Estimated by a model fitted to DFT

compound & method & remark & work of separation [J/m²] \\
\hline
YGa$_2$(0001) (P6/mmm) on a NiTe$_2$(0001) (P$\bar{3}$m1) substrate & surrogate r²SCAN+rVV10 & - & 2.14 \\
ScB$_2$(0001) (P6/mmm) on a Pt(100) (Fm$\bar{3}$m) substrate & surrogate r²SCAN+rVV10 & - & 6.26 \\
Ta(110) coating on PtSi(111) & surrogate r²SCAN+rVV10 & this method has passed no lab check, and failed one on pairs that react & 4 \\
Fddd InOF(011) on Ibam Ba2ZnAs2(010) & surrogate r²SCAN+rVV10 & - & 1.38 \\
6H SiC(0001)A on a V$_2$O$_5$(001) (P2$_1$/m) substrate & surrogate r²SCAN+rVV10 & - & 2.22 \\
P-3m1 TiSe2(0001) on P6/mmm SrPd5(11-21) & surrogate r²SCAN+rVV10 & - & 1.54 \\
P63/mmc CrSb(0001) on Fd-3m SrPd2(111) & surrogate r²SCAN+rVV10 & - & 1.71 \\
Pm-3n Nb3Sn(110) on Fm-3m Pd(100) & surrogate r²SCAN+rVV10 & - & 5.12 \\
P3121 Te(10-10) on I-42m Cu2CdSnTe4(001) & surrogate r²SCAN+rVV10 & - & 0.33 \\
DyH$_2$(111) (Fm$\bar{3}$m) on a TaS$_2$(0001) (P6$_3$/mmc) substrate & surrogate r²SCAN+rVV10 & - & 2 \\
Cu$_3$Au(111) coating on YF$_3$(001) & surrogate r²SCAN+rVV10 & this method failed a lab check: a work of adhesion's change between two substrates & 0.65 \\
P-4m2 AlGaAs2(001) [zincblende (100)] on I41/a SrWO4(001) & surrogate r²SCAN+rVV10 & - & 0.76 \\
NdZn(110) (Pm$\bar{3}$m) on a K$_2$O(110) (Fm$\bar{3}$m) substrate & surrogate r²SCAN+rVV10 & this method failed a lab check: work of separation & 1.39 \\
Pnma Ir3Si4(100) on Fm-3m CaO(100) & surrogate r²SCAN+rVV10 & this method failed a lab check: work of separation & 1.11 \\
CuZn(110) coating on Ti$_2$N(101) & surrogate r²SCAN+rVV10 & this method has passed no lab check, and failed one on pairs that react & 2.7 \\
I4/mmm In(110) on Pnma Co2Si(101) & surrogate r²SCAN+rVV10 & - & 2.64 \\